Rough figures, taken from calculations and perturbed at random.

For a complex of a Hf vacancy and H in an interstitial position in HZO (Pc, monoclinic, atomically ordered alloy) (remark: the host may rearrange around v_Hf–H_i(0); the host may rearrange around v_Hf(-1); v_Hf can rearrange into a lower defect), the pair binding energy (V_Hf⁻ + Hᵢ⁺ -> (V_Hf-Hᵢ)⁰, positive means attraction) at the approximate PBE0 level of theory is about 1.35 eV.
Note that the approximate r2SCAN pair binding energy (B_Al⁰ + V_N³⁺ -> (B_Al-V_N)³⁺, positive means attraction) for a complex of B on the Al site and a N vacancy in wurtzite aluminum nitride (remark: B_Al–v_N can rearrange into a lower defect) is about 1.76 eV.
Checked the approximate PBE0 pair binding energy (Sc_Hf⁻ + Ti_Hf⁰ -> (Sc_Hf-Ti_Hf)⁻, positive means attraction) for a complex of Sc on the Hf site and Ti on the Hf site in baddeleyite-type hafnium dioxide and got about 0.1 eV.
In the case of a complex of Mg on the Zr site and an O vacancy in m-zirconium oxide, the pair binding energy (Mg_Zr²⁻ + V_O²⁺ -> (Mg_Zr-V_O)⁰, positive means attraction) from approximate r2SCAN is about 1.14 eV.
For a complex of substitutional Mg and a C self-interstitial in diamond (carbon) (remark: Mg_C–C_i(+2) has rearranged away from the named sites), the pair binding energy (Mg_C⁺ + Cᵢ⁺ -> (Mg_C-Cᵢ)²⁺, positive means attraction) expected from approximate r2SCAN is 6.9 eV.
With the approximate HSE06 functional, the pair binding energy (Fermi level in the middle of the gap, positive means attraction) for a complex of substitutional Pd and H in an interstitial position in diamond cubic silicon (Fd3̄m, cubic) works out to about 1.35 eV.
Modelling a complex of Ca on the Y site and Si on the Y site in cubic yttrium(III) oxide (remark: the host may rearrange around Ca_Y–Si_Y(+2); the host may rearrange around Ca_Y(+1)) with approximate HSE06, one finds that the pair binding energy (Fermi level at the host's own trapped hole's level, positive means attraction) is 0.48 eV.
When a complex of Ca on the Ga site and Be in an interstitial position in wurtzite gallium(III) nitride is treated with approximate HSE06, the pair binding energy (Ca_Ga⁻ + Beᵢ²⁺ -> (Ca_Ga-Beᵢ)⁺, positive means attraction) is about 1.54 eV.
Note that the approximate r2SCAN pair binding energy (C_O⁴⁺ + Ge_Al⁺ -> (C_O-Ge_Al)⁵⁺, positive means attraction) for a complex of C on the O site and Ge on the Al site in α-aluminium oxide (R3̄c, rhombohedral) (remark: C_O–Ge_Al(+5) may not be converged; C_O(+4) may not be converged) is -1.5 eV.
Note on F on O's site next to Sn on Si's site in alpha-quartz SiO2 (P3221): pair binding energy (Fermi level at the valence band maximum, positive means attraction) with approximate HSE06 is about 0.48 eV.
[approximate HSE06] The pair binding energy (Fermi level at the conduction band minimum, positive means attraction) for a zinc divacancy in cubic zinc(II) selenide (remark: v_Zn–v_Zn can rearrange into a lower defect) is -1.63 eV.
